ML-r²SCAN predicts that C6H6CoNO3P (P-1) has a strongest infrared line of 1823 cm-1.
ML-r²SCAN predicts that Ru$_{2}$PdAl$_{3}$ (P4/mmm) has an interband ε2 (0.75 eV) of 27.
ML-HSE predicts that Li9NO3 (Pm) has a reflectance below the gap of 0.08.
ML-r²SCAN gives Hf2PtAgAl4 (Amm2) a reflectance (650 nm) of 55 %.
ML-r²SCAN predicts that Y$_{2}$ScGe$_{6}$ (C2/m) has an elastic constant (C13) of 48 GPa.
ML-r2SCAN+rVV10 and r2SCAN predicts that Ag$_{2}$In$_{2}$Te$_{3}$S (C2) has an elastic constant (C33) of 63 GPa.
ML-r2SCAN with HSE06 band edges gives a P vacancy defect ($\mathrm{v_{P}}$) in K$_{2}$Ge$_{3}$P$_{3}$ (C2/m) (at the allowed chemical potentials that minimize its formation energy) (remark: further charges may be stable) a formation energy with Fermi level at valence band top (charge +2) of 1.2 eV.
ML-r²SCAN predicts that CsSb4F13 (I-4) has a largest shear thickness coupling k2 of 10 %.
ML-r²SCAN gives Hf$_{2}$NiZn$_{3}$ (Pmm2) a reflectance (550 nm) of 50 %.
ML-r²SCAN gives Mg$_{3}$Fe$_{4}$Co$_{3}$Bi$_{2}$ (P1) a lead of parallel spins over the best other order of 7 meV per magnetic atom.
ML-r²SCAN predicts that Ho$_{5}$InCuRh$_{3}$O$_{13}$ (P$\bar{6}$m2) has a density of 8.3 g/cm³.
ML-r²SCAN gives HfCu6Zn5 (Cmmm) a reflectance (550 nm) of 64 %.